| crystal | symmetry | case | functional | remark | IP [eV] |
|---|---|---|---|---|---|
| FeCoF6 | R-3 | (01-12) surface | ML-r2SCAN+U | - | 9.5 |
| CaIn2SnO6 | C2/m | (131) surface | ML-DFT (r2SCAN) | - | 6.2 |
| LaTiSe2N | I212121 | (103) surface | ML-DFT (r2SCAN) | - | 5.4 |
| AlBa4Se5 | P-1 | (121)-oriented surface | ML-r2SCAN+rVV10 | - | 3.4 |
| CoCaOS | P6_3mc | (10-11)-oriented surface | ML-r2SCAN+rVV10 | - | 4.4 |
| MnMgTe2 | P-4m2 | (112)-oriented surface | ML-DFT (r2SCAN) | - | 5.8 |
| lithium manganese(II) phosphate (LiMnPO4) | Pnma | (101)-oriented surface | ML-r2SCAN+U | - | 4.8 |
| Be2PrSbO6 | Fm-3m | (210) surface | ML-DFT (r2SCAN) | 4f levels left out | 6.1 |
| In7Ag8AcO16 | P2/m | (14-1)-oriented surface | ML-DFT (r2SCAN) | - | 5.3 |
| ZrNi2O5 | P2_1/c | (021)-oriented surface | ML-r2SCAN+U | - | 6.4 |
| K2CrO3(SO4) | P21/c | (10-1) surface | ML-DFT (r2SCAN) | - | 6.6 |
| LiNa3BaN2 | R3 | (01-12)-oriented surface | ML-DFT (r2SCAN) | - | 2.1 |
| Sr4N2Te | Cmcm | (111)-oriented surface | ML-DFT (r2SCAN) | - | 2.5 |
| K2Al4SbPS4 | P21 | (130) surface | ML-DFT (r2SCAN) | - | 4.5 |
| PbPu2Ba10N2O14 | P2_1 | (10-2)-oriented surface | ML-DFT (r2SCAN) | - | 2.3 |
| BiZrNSe2 | P4/nmm | (001) surface | ML-DFT (r2SCAN) | - | 5.3 |
| AgPS | Pnma | (010)-oriented surface | ML-DFT (r2SCAN) | - | 5.3 |
| Ho2O2(CO3) | Cmcm | (110) surface | ML-DFT (r2SCAN) | 4f levels left out | 6.8 |
| Sr5Ba5As4S4 | C2 | (101)-oriented surface | ML-DFT (r2SCAN) | - | 3.2 |
| TbLu2BiH3CO6 | C2/m | (40-1)-oriented surface | ML-DFT (r2SCAN) | 4f levels left out | 4.7 |
| TiLaSbS6 | P2_1/c | (100)-oriented surface | ML-DFT (r2SCAN) | - | 6.1 |
| GaSeI | Pnnm | (010) surface | ML-r2SCAN+D4 | - | 6.4 |
| CsBaH3 | Pnma | (102) surface | ML-DFT (r2SCAN) | - | 3.8 |
| strontium difluoride (SrF2) | Fm-3m | (111)-oriented surface | ML-DFT (r2SCAN) | - | 8.2 |